Neural-network predictions (not first-principles results).

Task: estimate the ML-r²SCAN+rVV10 result for lutetium magnesium oxide (Lu$_2$MgO$_4$) (space group Fd$\bar{3}$m) (remark: without LO-TO splitting).
Answer: highest optical phonon frequency at Γ 610 cm-1

Q: What does ML-DFT-HSE06 give for amorphous Ga$_{37}$Ge$_7$Si$_{11}$Se$_6$S$_{39}$ (remark: a learned potential made the glass)?
A: The predicted E$_{gap}$ (excl. tail states) is 2.40 eV.

Task: estimate the ML-r²SCAN+rVV10 result for amorphous (SiO$_2$)$_{0.857}$(Na$_2$O)$_{0.103}$(B$_2$O$_3$)$_{0.04}$ (remark: a learned potential made the glass).
Answer: formation energy relative to the pure elements -2.87 eV atom⁻¹

Q: What does ML-DFT-r2SCAN give for KLa$_3$SiB$_6$S$_{16}$ (space group P2$_1$/c)?
A: The predicted bandgap energy is 2.68 eV.

Q: What does ML-DFT-r2SCAN give for the (001) surface of Tl2WSe4 (space group Pnma)?
A: The E$_{surf}$ is 0.10 J m⁻².

Q: What does ML-r²SCAN0 give for barium terbium oxide (Ba$_3$Tb$_2$O$_6$) (space group P4$_2$/mnm)?
A: The static k value is 19.7.

Task: estimate the ML-r²SCAN, quasi-harmonic to first order result for indium antimonate (InSbO$_4$) (space group I4$_1$md).
Answer: r²SCAN orientation-averaged coefficient of linear thermal expansion at room temperature 3.9 10⁻⁶/K

Task: estimate the ML-DFT-r2SCAN result for HfOs on Ge(110).
Answer: energy per unit interface area 0.99 J m⁻²

Q: What does ML-r²SCAN+U give for ScAl3V4O16 (space group I-4m2)?
A: The ε$_{inf}$ is 4.28.

Task: estimate the ML-r²SCAN+rVV10 with HSE06 band edges result for tellurium substituting for antimony (TeSb) in ordered Ga$_{0.75}$Al$_{0.25}$Sb (space group P$\bar{4}$3m) (at the chemical potential limit most favorable to the defect) (remark: further charges may be stable).
Answer: E$_{form}$ (E$_F$ at midgap) 0.61 eV

Task: estimate the ML-DFT-r2SCAN result for the interface between Ti$_3$Ni and SiO$_2$ (remark: a learned potential made the glass).
Answer: work of separation W$_{sep}$ without relaxation 3.00 J m⁻²

Task: estimate the ML-HSE06 + spin-orbit coupling result for an AlGaAs (Al fraction 0.25)/Al$_{0.6875}$Ga$_{0.3125}$As$_{0.6875}$Sb$_{0.3125}$ heterostructure, strained to GaAs (001) (remark: this method failed a lab check).
Answer: valence band discontinuity ΔE$_v$ (positive if higher in Al$_{0.25}$Ga$_{0.75}$As) -0.32 eV

Q: What does ML-HSE06 + spin-orbit coupling give for Zn0.5Cd0.5Te/MgTe on GaSb(110) (remark: this method failed a lab check)?
A: The valence band discontinuity ΔE$_v$ (positive if higher in Zn$_{0.5}$Cd$_{0.5}$Te) is 0.72 eV.

Task: estimate the ML-DFT-HSE06 result for a (001)-oriented surface of C$_{21}$H$_{14}$F$_2$OS (space group P2$_1$) (from the bulk band edges).
Answer: ionization potential (IP) 5.83 eV

Task: estimate the ML-r²SCAN with HSE06 band edges result for lithium substituting for strontium (LiSr) in Sr$_3$Ga$_3$SbSi$_2$O$_{14}$ (space group P321) (remark: further charges may be stable).
Answer: (0/-) acceptor level above the valence band 1.81 eV

Q: What does ML-r²SCAN+rVV10 give for a neutral zirconium vacancy (VZr) in potassium chromium zirconium sulfide (KCrZrS$_4$) (space group P2/m) (Zr-rich growth conditions)?
A: The formation energy E$_f$ is 8.04 eV.

Q: What does ML-DFT-r2SCAN give for Y$_3$Au$_5$Al$_6$ intermetallic (space group Pmma)?
A: The predicted bandgap energy is 0.00 eV.

Q: What does an ML model of a learned potential give for amorphous Si$_{0.86}$Sc$_{0.14}$O$_{1.068}$N$_{0.575}$?
A: The density ρ is 2.72 g cm⁻³.

Q: What does ML-r²SCAN+rVV10, with HSE06's ε∞ give for nickel monosulfide (NiS) (space group Fm$\bar{3}$m)?
A: The static k value is 16.4.

Task: estimate the ML-r²SCAN+rVV10 result for a neutral S vacancy in Ag3TeS2 (space group Cc) (S-rich).
Answer: formation energy E$_f$ 0.75 eV

Q: What does ML-r²SCAN+rVV10 give for Sr$_2$B$_2$O$_5$(100) (P2$_1$/c)/Bi$_2$Te$_3$(0001) (R$\bar{3}$m) (remark: this method failed a lab check)?
A: The work of separation is 0.31 J m⁻².

Q: What does ML-DFT-HSE06 give for HfZrPd$_2$Au$_2$In$_2$ (space group I4/mmm)?
A: The predicted bandgap energy is 0.00 eV.

Q: What does an ML model of a dielectric-dependent hybrid + spin-orbit coupling give for β-AlIn0.5Ga0.5O3/β-AlGaO3 on β-Al0.75Ga1.25O3(−201) (remark: this method failed a lab check)?
A: The valence band discontinuity ΔE$_v$ (positive if higher in β-AlIn$_{0.5}$Ga$_{0.5}$O$_3$) is 0.52 eV.

Task: estimate the ML-r²SCAN+rVV10 result for InSiPSe (space group P3m1).
Answer: electron effective mass m* 0.37 m₀

Task: estimate the ML-r²SCAN+U result for Zn/V site exchange in zinc metavanadate (ZnV$_2$O$_6$) (space group P$\bar{1}$) (charge: 0).
Answer: formation energy of a pair of neighbouring anti-site defects 1.93 eV

Task: estimate the ML-DFT-r2SCAN result for Y$_3$P$_6$Pd$_{14}$Ru$_2$ (space group P$\bar{3}$m1).
Answer: bulk resistivity at room temperature 71 μΩ-cm

Q: What does ML-DFT-r2SCAN give for amorphous (ZrO$_2$)$_{0.48}$(TeO$_2$)$_{0.31}$(SiO$_2$)$_{0.21}$ (remark: a learned potential made the glass)?
A: The static k value is 15.1.

Q: What does ML-r²SCAN+rVV10 with HSE06 band edges give for Au(001)/rock salt-structured KBr(110)?
A: The electron injection barrier is 2.85 eV.

Task: estimate the ML-DFT-r2SCAN result for scandium cobalt silicide (Sc$_2$Co$_2$Si) (space group Immm).
Answer: ΔH$_f$ -0.51 eV atom⁻¹

Task: estimate the ML-HSE06 + spin-orbit coupling result for an InAlP (In fraction 0.625)/InAlSb (In fraction 0.5625) heterostructure, strained to InP (001) (remark: this method failed a lab check).
Answer: conduction band discontinuity ΔE$_c$ (positive if higher in In$_{0.5625}$Al$_{0.4375}$Sb) 0.04 eV

Task: estimate the ML-DFT-r2SCAN result for Ba$_3$Ca$_2$Mg$_5$Ga$_2$ intermetallic (space group I4mm).
Answer: modulus of rigidity (G) 13.9 GPa

Task: estimate the ML-DFT-r2SCAN result for ZnS(001) with a TaSi$_2$ overlayer.
Answer: energy per unit interface area 1.51 J m⁻²